# Approximate values from a learned model for real and hypothetical materials

At the ML model of a dielectric-dependent hybrid + SOC level, SrZr0.5Hf0.5O3/LaAl0.5Y0.5O3 on SrTiO3(001) (remark: this method failed a lab check) shows a valence band offset of SrZr0.5Hf0.5O3 with respect to LaAl0.5Y0.5O3 of -0.36 eV.